Rough figures, taken from calculations and perturbed at random

compound	case	functional	remark	result
θ-Al2O3	interstitial H adjacent to substitutional Si on the Al site	approximate HSE06	at or just beyond a band edge in HSE06	ε(0/-2) − E_V 6.53 eV
4H-SiC	substitutional Ge on the Si sublattice next to a H atom at an interstitial site	approximate HSE06	-	stabilization energy of the pair in Ge_Si(0) + H_i(-1) → Ge_Si–H_i(-1) 0.07 eV